ML-r2SCAN+rVV10 with HSE06 band edges gives the point defect F_O in Sc2OH4 (R3m) (remark: further charges may be stable) a (0/+) level relative to the valence band maximum of 1.54 eV.

ML-HSE06 gives the point defect V_As in Si13As9 (C2/m) (remark: further charges may be stable) a (0/+) level relative to the valence band maximum of 0.27 eV.